Machine-learning estimates, not calculations

Fm-3m Ir(110) deposited on I41/amd ScVO4(110) was studied in ML-estimated r²SCAN+rVV10 (remark: this method failed a lab check: work of separation), where its work of interfacial separation equals 1.4 J/m².
Within ML-estimated r²SCAN+rVV10, P63/mmc InSe(0001) deposited on P63mc CdS(0001)A is found to have a work of interfacial separation of 0.3 J/m².